Formula	Symmetry	Functional	Conduction-band effective mass [m_0]
InSbSi$_{2}$Te$_{6}$	R3, #146	ML-r²SCAN+rVV10	0.32